A fitted model's guesses for known or invented materials (not calculations):

ML-HSE06 predicts that a (0 1 0) slab of Ba7CaF35I5W8 in P-1, No. 2 (from the bulk band edges) has an ionization potential (IP) of 4.84 eV.

ML-HSE06 predicts that non-crystalline Si0.54Sc0.35Y0.07Al0.04O1.77 (remark: a learned potential made the glass) has an estimated gap with tail states of 5.64 eV.

ML-r2SCAN gives Ag12Al24Ce3FeIr4 in C2/m, No. 12 a ΔEf of -0.45 eV atom⁻¹.

ML-r2SCAN+rVV10 gives Pnma BaCO3(001) on Fm-3m CaS(100) (remark: this method failed a lab check) a work of separation W_sep of 0.53 J m⁻².

ML-r2SCAN gives potassium gallium oxide (KGaO2) in Pna2_1, No. 33 (remark: without LO-TO splitting) a maximum zone-center phonon frequency (no LO-TO splitting) of 773 cm^-1.

ML-r2SCAN+rVV10 predicts that a film of Co(0001) on B-type pentoxide-type Ta2O5(110) (remark: this method failed a lab check) has a work of separation W_sep of 1.30 J m⁻².

ML-r2SCAN with hybrid band edges predicts that a WSe2 monolayer channel with an amorphous Be0.8Ti0.2O1.2 dielectric (remark: a learned potential made the glass; this method failed a lab check) has a conduction-edge offset (barrier for electrons) of 1.31 eV.

ML-r2SCAN gives intermetallic BaPd2Bi in Pmmn, No. 59 a free-carrier plasma frequency of 3.46 eV.

ML-r2SCAN predicts that As2HgO8Ti in C2/m, No. 12 has an isotope-pure κph at T = 300 K, averaged over directions (BTE, r2SCAN) of 2.18 W/(m K).

ML-r2SCAN+rVV10 gives non-crystalline Hf0.74Y0.26OxNy (N/(N+O) = 0.16) (remark: a learned potential made the glass) a formation energy E_f of -3.43 eV atom⁻¹.

ML-HSE06 gives an O-on-F antisite defect (O_F) in Bi3FO4 in Cm, No. 8 (remark: further charges may be stable) a charge-state transition level (+1/0) referenced to the VBM of 0.44 eV.

ML-r2SCAN predicts that a pair of Pd_Te and Te_Pd antisite defects in iron palladium telluride (Fe2Pd8Te) in C2/m, No. 12 (charge: 0) has a swap energy ΔE_swap for two nearby atoms of 0.85 eV.

ML-r2SCAN predicts that amorphous SiO2/HfO2 with a mixed-oxide dipole layer (75% Eu, 25% Nb) (remark: a learned potential made the glass; this method failed a lab check; the HfO2 is largely crystalline) has a gate threshold voltage shift of -0.315 V.

ML-r2SCAN+rVV10 with HSE06 band edges gives R-3m KLuS2(0001) on R-3m RbErO2(10-14) (remark: 4f levels left out) a valence-band offset (KLuS2 minus RbErO2) of 1.47 eV.

ML-r2SCAN gives hafnium tantalum germanide (HfTaGe4) in P-6m2, No. 187 an average linear thermal expansion coefficient at 300 K of 9.8 10⁻⁶/K.

ML-r2SCAN+rVV10 gives amorphous Si41Sn38Se21 oxide (remark: a learned potential made the glass) a material density of 4.10 g/cm³.

ML-r2SCAN gives Hf3Ge in P42/mcm a bulk modulus of 125 GPa.

ML-r2SCAN predicts that Nb3Ni10Sn3Ge7 in P-6c2 has a bulk modulus of 159 GPa.

ML-HSE06 gives Mg-site Li (Li_Mg) in CaMg3N4Si in I4_1/a, No. 88 (remark: further charges may be stable) an acceptor ionization energy (0/-1) of 0.57 eV.

ML-HSE06 gives a (0 0 1) slab of As2Ba4O in I4/mmm, No. 139 (from the bulk band edges) an ionization potential (IP) of 3.37 eV.

ML-r2SCAN+rVV10 predicts that a film of Os(0001) on fluorite-type CdF2(111) (remark: this method failed a lab check) has a work of separation W_sep of 0.97 J m⁻².

ML-r2SCAN predicts that a neutral vacancy on the vanadium sublattice (v_V) in strontium vanadium oxide (Sr2V2O7) in P-1, No. 2 (V-rich) has a formation energy E_f of 11.63 eV.

ML-r2SCAN+rVV10 gives a (12-32) slab of S3Sb2 in R-3m, No. 166 (from the bulk band edges) an ionization potential (IP) of 5.02 eV.

ML-r2SCAN predicts that a (1 0 -1) slab of magnesium aluminum oxide (Mg5Al6O14) in C2/m, No. 12 (from the bulk band edges) has an ionization potential (IP) of 6.01 eV.